Crystal; Symmetry; Functional; Shear modulus [GPa]
orthorhombic Y₅Ge₆; Cmmm, orthorhombic; ML-r2SCAN meta-GGA; 48.8